# Learned estimates of DFT results

* YTeF7 (P-4m2): ML-r²SCAN0 net magnetization 0.000 Bohr magnetons per atom
* Be2GeTe4 (Pnma): ML-r²SCAN+rVV10 net magnetization 0.000 Bohr magnetons per atom